Estimated by a model fitted to DFT

Task: estimate the ML-estimated r2SCAN+rVV10 result for cubic Ar(111) covered by trigonal Ag₂F(011̄1) (remark: this method failed a lab check: work of separation).
Answer: ideal work of separation 0.18 J/m2

Q: What does ML-estimated r2SCAN+rVV10 give for cubic ScNiSb(110) covered by tetragonal GeO₂(110)?
A: The ideal work of separation is 1.8 J/m2.